A fitted model's guesses for real and hypothetical materials (not simulated directly)

ML-r2SCAN+rVV10 with HSE06 band edges gives Ga on Se's site in AgGaSe2 (Cmc21) (remark: further charges may be stable) a (0/1-) level relative to the valence band maximum of 0.98 eV.
ML-HSE06 hybrid DFT predicts that N on Se's site in TlCaSe4 (P4/nbm) (remark: further charges may be stable) has a (0/1-) level relative to the valence band maximum of 0.19 eV.
ML-r2SCAN with HSE06 band edges predicts that the point defect Cu(Mg) in CuMg₂InSe₄ (I-42m, tetragonal) (remark: further charges may be stable) has a (0/1-) level relative to the valence band maximum of 0.91 eV.
ML-DD-RSH-CAM gives F on S's site in BaPd2S4 (P21/m) (remark: further charges may be stable) a (0/1-) level relative to the valence band maximum of 0.92 eV.
ML-r2SCAN+rVV10 with HSE06 band edges gives the point defect Si(Sb) in CdSnSbP (Cc, monoclinic) (remark: further charges may be stable) a (0/1-) level relative to the valence band maximum of 0.01 eV.
ML-HSE06 hybrid DFT gives the point defect N(S) in Ag₂CdSiSe₂S₂ (C2, monoclinic) (remark: further charges may be stable) a (0/1-) level relative to the valence band maximum of 0.43 eV.
ML-DD-RSH-CAM gives the point defect V(Se) in Ag₂Sc₂SSe₃ (C2, monoclinic) (remark: further charges may be stable) a (0/1-) level relative to the valence band maximum of 2.12 eV.
ML-r2SCAN with HSE06 band edges predicts that interstitial Cu in Li3YSe3 (R-3) (remark: further charges may be stable) has a (0/1-) level relative to the valence band maximum of 2.99 eV.